# A fitted model's guesses for real and hypothetical materials

Ga₂BaAs₂ [P2/m, No. 10], single Ga ↔ Ba site swap, charge: 0; ML-r2SCAN; E_f (close antisite pair) 2.42 eV